Predictions of a model fitted to DFT (not simulated directly)

1L antimonene/Pb(100) by ML-r2SCAN+rVV10 with HSE06 band edges (remark: this method failed a lab check) → n-type SBH 0.68 eV